Estimated by a model fitted to DFT

Formula & Space group & Case & Method & Result \\
\hline
monoclinic HfO2 & P2_1/c & Li-on-Hf substitution complexed with interstitial Ni & estimated hybrid DFT (HSE06) & association energy for Li_Hf[0] + Ni_i[2+] → (Li_Hf-Ni_i)[2+] (energy cost of separating the pair) 2.27 eV \\
monoclinic ZrO2 & - & Al-on-Zr substitution complexed with interstitial Cu & ML-estimated hybrid DFT (HSE06) & association energy for Al_Zr[0] + Cu_i[2+] → (Al_Zr-Cu_i)[2+] (energy cost of separating the pair) 1.25 eV \\